{"formula": "Be2Si2Sm", "sg": "#123", "xc": "ML-DFT-r2SCAN", "resistivity ρ at 300 K [μΩ·cm]": 16.2}